Neural-network predictions (not simulated directly)

Task: estimate the ML-r2SCAN+rVV10 result for InHfPSe6(111) surface [P2_1/c].
Answer: ionization energy 5.8 eV

Q: What does ML-r²SCAN give for GaAl2P3O12(100) surface [I-4]?
A: The ionization energy is 8.2 eV.

Q: What does ML-r2SCAN+rVV10 give for Mg3Se2S(010) surface [Cc]?
A: The ionization energy is 6.5 eV.

Q: What does ML-r²SCAN give for LiCu3BeSi2SeS6(010) surface [Cc]?
A: The ionization energy is 5.1 eV.

Task: estimate the ML-r²SCAN result for RbLi7Si2O8(001) surface [C2/m].
Answer: ionization energy 4.5 eV

Q: What does ML-r²SCAN give for the (1-10) surface of Na2ZnSi2Se3O3 [P-1]?
A: The ionization energy is 5.5 eV.

Q: What does ML-r²SCAN give for BeGa2SnI4(010) surface [Pc]?
A: The ionization energy is 5.3 eV.

Q: What does ML-r²SCAN give for Cu2(NH2)F3(100) surface [Pmn2_1]?
A: The ionization energy is 5.8 eV.

Q: What does ML-r²SCAN give for RbLaSiO4(010) surface [P2_12_12_1]?
A: The ionization energy is 4.8 eV.

Q: What does ML-r²SCAN give for CaZnP(10-1) surface [C2/m]?
A: The ionization energy is 3.5 eV.

Q: What does ML-r²SCAN give for Sm2GeO5(10-1) surface [C2/c] (remark: 4f levels left out)?
A: The ionization energy is 6.8 eV.

Task: estimate the ML-r²SCAN result for C18H18N2O8(001) surface [P-1].
Answer: ionization energy 5.7 eV

Q: What does ML-r2SCAN+rVV10 give for Ga2AlAsSe3(010) surface [Cm]?
A: The ionization energy is 5.7 eV.

Q: What does ML-r²SCAN give for AlGa3BAs3Au8S16(110) surface [I-4]?
A: The ionization energy is 5.8 eV.

Task: estimate the ML-r²SCAN result for C5H6NO3P(100) surface [Pna2_1].
Answer: ionization energy 6.1 eV

Q: What does ML-r2SCAN+rVV10 give for BaAs2O6(0001) surface [P-31m]?
A: The ionization energy is 3.9 eV.